the Zr₂Ni/AlN (101̄0) contact was studied in ML-DFT-r2SCAN, where its interfacial energy γ equals 1.4 J/m2.